Predictions of a model fitted to DFT for materials that may not exist:

With ML-HSE06, we obtain for an As antisite on the In site (As_In) in tetragonal AsIn2P [P-4m2] (remark: further charges may be stable) an ε(+1/0) − Ev of 0.7 eV.
With ML-r2SCAN with HSE06 band edges, we obtain for a Ga interstitial (Ga_i) in monoclinic CuGaS2 [P2_1/c] (remark: further charges may be stable) an ε(+1/0) − Ev of 1.8 eV.
Calculations on an O interstitial (O_i) in orthorhombic BaGe2O5 (barium digermanate) [Pnma] with ML-r2SCAN with HSE06 band edges (remark: further charges may be stable) yield an ε(+1/0) − Ev of 1.5 eV.
With ML-r2SCAN with HSE06 band edges, we obtain for a F-on-O substitution (F_O) in monoclinic ScTaO4 (scandium orthotantalate) [P2/c] (remark: further charges may be stable) an ε(+1/0) − Ev of 4.8 eV.
Calculations on O vacancy in Al(NO3)2F [P41] with ML-DD-RSH-CAM (remark: further charges may be stable) yield an ε(+1/0) − Ev of 3.5 eV.
With ML-r2SCAN+rVV10 with HSE06 band edges, we obtain for interstitial H in ZnAl2Te4 [Fd-3m] (remark: further charges may be stable) an ε(+1/0) − Ev of 0.8 eV.
Calculations on a Li-on-Mg substitution (Li_Mg) in rhombohedral MgCO3 (magnesium carbonate) [R-3c] with ML-HSE06 (remark: further charges may be stable) yield an ε(+1/0) − Ev of 0.2 eV.
Calculations on a Si antisite on the Os site (Si_Os) in rhombohedral Al4Ga6O23Os2Si2 [R-3] with ML-r2SCAN with HSE06 band edges (remark: further charges may be stable) yield an ε(+1/0) − Ev of 0.8 eV.
With ML-HSE06, we obtain for a C-on-Ge substitution (C_Ge) in orthorhombic GeSe (germanium(II) selenide) [Pnma] (remark: further charges may be stable) an ε(+1/0) − Ev of 0.1 eV.
With ML-HSE06, we obtain for a Co-on-In substitution (Co_In) in orthorhombic InMg2N4Sb [Pmn2_1] (remark: further charges may be stable) an ε(+1/0) − Ev of 0.2 eV.
With ML-r2SCAN with HSE06 band edges, we obtain for a P-on-O substitution (P_O) in tetragonal Au2BaO8Sr4 [I4/mmm] (remark: further charges may be stable) an ε(+1/0) − Ev of 1.7 eV.
With ML-r2SCAN with HSE06 band edges, we obtain for a Zr-on-Er substitution (Zr_Er) in xenotime erbium(III) phosphate (remark: further charges may be stable; 4f levels left out) an ε(+1/0) − Ev of 5.2 eV.
With ML-r2SCAN with HSE06 band edges, we obtain for a Ru-on-Ta substitution (Ru_Ta) in monoclinic TaON (tantalum oxide nitride) [C2/m] (remark: further charges may be stable) an ε(+1/0) − Ev of 1.1 eV.
Calculations on interstitial O in Mn3Ta6O11 [P-3m1] with ML-r2SCAN with HSE06 band edges (remark: further charges may be stable) yield an ε(+1/0) − Ev of 0.2 eV.
With ML-HSE06, we obtain for C on N's site in SrSi7N10 [Pc] (remark: further charges may be stable) an ε(+1/0) − Ev of 1.0 eV.
With ML-DD-RSH-CAM, we obtain for interstitial Cu in K2SI6 [P21/c] (remark: further charges may be stable) an ε(+1/0) − Ev of 1.8 eV.